Estimated by a model fitted to DFT

Im-3m Li(100) on R-3m KLaO2(10-14) by ML-estimated r2SCAN+rVV10 (remark: this method failed a lab check: work of separation) → ideal work of separation 0.65 J/m2
Pnma PdGe(111) on a Pmmn Cu3Sn(001) substrate by ML-estimated r2SCAN+rVV10 → ideal work of separation 2.11 J/m2
R-3m PtCoO2(01-12) on a Cmcm HfSi2(010) substrate by ML-estimated r2SCAN+rVV10 → ideal work of separation 3.36 J/m2
Fm-3m Co(111) on a P42/mnm ZnF2(101) substrate by ML-estimated r2SCAN+rVV10 (remark: this method failed a lab check: work of separation) → ideal work of separation 0.94 J/m2
Fm-3m PtIn2(110) on Cc Cu2SiS3(010) by ML-estimated r2SCAN+rVV10 (remark: this method failed a lab check: work of separation) → ideal work of separation 0.93 J/m2
I4/mmm TiAl3(112) on a P63/mcm Hf5Ge3(10-10) substrate by ML-estimated r2SCAN+rVV10 → ideal work of separation 3.53 J/m2
Ccce AuSn4(001) on a Cmcm BaZnOS(110) substrate by ML-estimated r2SCAN+rVV10 (remark: this method failed a lab check: work of separation) → ideal work of separation 0.88 J/m2
Pnma TiB(001) on a Fm-3m Pd(100) substrate by ML-estimated r2SCAN+rVV10 → ideal work of separation 4.88 J/m2
P63/mmc Ti(10-11) on a R-3m RbLaO2(10-14) substrate by ML-estimated r2SCAN+rVV10 (remark: this method failed a lab check: work of separation) → ideal work of separation 1.52 J/m2
P63/mmc Os(0001) on a Cmce P(010) substrate by ML-estimated r2SCAN+rVV10 (remark: this method failed a lab check: work of separation) → ideal work of separation 2.31 J/m2
Fd-3m SrPd2(110) on a P-4m2 HgCdTe2(100) [zincblende (110)] substrate by ML-estimated r2SCAN+rVV10 (remark: this method failed a lab check: work of separation) → ideal work of separation 1.69 J/m2
Fm-3m PtSn2(111) on Pm-3m ErMg(111) by ML-estimated r2SCAN+rVV10 → ideal work of separation 2.57 J/m2
Pm-3m ScPd3(110) on a Fm-3m Cu(100) substrate by ML-estimated r2SCAN+rVV10 → ideal work of separation 3.26 J/m2
C2/m TaSb2(20-1) on a Cmcm AgCuS(010) substrate by ML-estimated r2SCAN+rVV10 (remark: this method failed a lab check: work of separation) → ideal work of separation 0.87 J/m2
P-3m1 BaMg2Sb2(10-11) on a Cmc21 Si2N2O(010) substrate by ML-estimated r2SCAN+rVV10 → ideal work of separation 1.75 J/m2
I4/mmm HfH2(101) on an I4/mmm Y2BiO2(101) substrate by ML-estimated r2SCAN+rVV10 → ideal work of separation 1.27 J/m2
I41/a BaMoO4(112) on a Pnma Ba3GeO(010) substrate by ML-estimated r2SCAN+rVV10 → ideal work of separation 0.93 J/m2
P-3m1 SrMg2Sb2(10-11) on a P-3m1 BaMg2Bi2(10-11) substrate by ML-estimated r2SCAN+rVV10 → ideal work of separation 1 J/m2
P4/mmm CoPt(001) on Im-3m Ta(110) by ML-estimated r2SCAN+rVV10 → ideal work of separation 6 J/m2
Pm-3m Ba3SnO(111) on a P-3m1 ZrTe2(0001) substrate by ML-estimated r2SCAN+rVV10 → ideal work of separation 1.29 J/m2
P63/mmc RhTe(10-10) on a Cmc21 ZrGeTe4(010) substrate by ML-estimated r2SCAN+rVV10 (remark: this method failed a lab check: work of separation) → ideal work of separation 0.48 J/m2
Fm-3m Au(111) on a P6/mmm TiB2(0001) substrate by ML-estimated r2SCAN+rVV10 → ideal work of separation 4.84 J/m2
Fd-3m NdPt2(100) on a P-3m1 La2O2S(01-11) substrate by ML-estimated r2SCAN+rVV10 (remark: this method failed a lab check: work of separation) → ideal work of separation 1.35 J/m2
P4/mmm CuAu(101) on Fm-3m KH(110) by ML-estimated r2SCAN+rVV10 (remark: this method failed a lab check: work of separation) → ideal work of separation 0.93 J/m2